Machine-learning estimates, not calculations

ML-estimated HSE06 run on α-quartz SiO2 (P3221), nearest-neighbour configuration of a single Ge atom replacing Si and Zn on the Si sublattice finished: binding energy of the neutral pair = 0.26 eV